Every entry in this file is a machine-learned estimate of what the listed functional would return, not a calculated or measured result. Some random noise has been added.

The surrogate r2SCAN+rVV10 number for the relaxed separation energy per unit area of Au(111) on Co2Si-type Ni2Si(210) with 3.2 atoms/nm² of O between them (remark: this method has passed no lab check, and failed one on pairs that react) is 1.8 J/m2.
The pair dissociation energy (energy needed to split the neutral pair into isolated neutral defects) obtained with surrogate HSE06 for substitutional Co on the Si site with Co substituting for Si as its nearest neighbour in silicon is about 0.85 eV.
Density functional theory with surrogate r2SCAN+rVV10 puts the relaxed separation work (lower of the values for leaving the impurity on the film or on the substrate) for Ir(001) on Ta3N5(011) (pseudobrookite structure) with S at a dose of 1.2e15 cm^-2 where the two meet (remark: this method failed its lab check) at about 0.72 J/m2.
In this work, the incremental binding energy (separate cluster and interstitial minus the combined complex, all neutral) for the defect in Ge made by adding the Mn_i defect to a vacancy decorated with one Zn on adjacent substitutional sites at the surrogate HSE06 level is 2.82 eV.
The predicted stepwise interstitial binding energy for the dopant-decorated vacancy Ga4V in silicon after capturing Ag at an interstitial site (remark: all defects neutral), using surrogate HSE06, is 3.7 eV.
Property: binding energy (neutral pair relative to its separate neutral parts, positive if bound); system: the Hf-on-Ge substitution and a single Au atom replacing Si in adjacent positions in the SiGe lattice; surrogate HSE06 value: about 0.9 eV.
The predicted pairing energy (isolated neutral defects minus neutral pair, positive if bound) for the Ca-on-Si substitution and an interstitial B atom in adjacent positions in the SiGe (F-43m) lattice, using surrogate HSE06, is 3.5 eV.
